A fitted model's guesses for known or invented materials (not first-principles results)

Task: estimate the ML-r2SCAN on a learned potential's paths result for strontium vacancy hopping in orthorhombic Sr₃In₂GaGe₃P₉ [Cmce] (path: the easiest).
Answer: migration barrier 1.19 eV

Q: What does ML-r2SCAN give for amorphous SiO₂ with a VTa overlayer (remark: a learned potential made the glass)?
A: The unrelaxed work of separation is 2.57 J/m².

Task: estimate the ML-r2SCAN result for monoclinic Ca₁₀As₂S₇ [P2₁/c].
Answer: hole mass 0.92 m_e

Q: What does ML-HSE06 give for amorphous Sb12Ga9As5Se74 (remark: a learned potential made the glass)?
A: The predicted gap without tail states is 1.68 eV.

Task: estimate the ML-HSE06 result for a nitrogen substitutional on oxygen (N_O) in trigonal BaPdTeO₆ [P312] (remark: further charges may be stable).
Answer: transition level above valence band (0/-1) 2.61 eV

Q: What does ML-r2SCAN give for crystalline Cu3Pt on amorphous HfSiO4 with 2 O/nm² between them (remark: a learned potential made the glass)?
A: The unrelaxed work of separation is 1.16 J/m².

Q: What does ML-r2SCAN give for tetragonal BaRhIrSi₂ [I4̄m2]?
A: The shear modulus is 59 GPa.

Q: What does ML-r2SCAN+U give for orthorhombic YbVO₄ [Cmcm]?
A: The hole mass is 5.2 m_e.

Q: What does ML-r2SCAN with HSE06's shift give for 36.1Ta₂O₅-42.2SiO₂-21.8CaO glass (mol%) (remark: a learned potential made the glass; this method failed a lab check)?
A: The predicted Tauc gap is 4.98 eV.

Task: estimate the ML-HSE06 on a learned potential's paths result for magnesium vacancy hopping in orthorhombic MgB₄ [Pnma] (path: the easiest).
Answer: migration barrier 0.51 eV

Task: estimate the ML-r2SCAN+rVV10 with HSE06 band edges result for the Au (111)/Ca₂Ge (011) contact, lattice match 2 (remark: this method failed a lab check).
Answer: electron barrier 0.67 eV

Q: What does ML-r2SCAN+rVV10 give for CoAl(110) on RuO2(101) (rutile structure) (remark: this method failed a lab check)?
A: The work of separation is 3.08 J/m².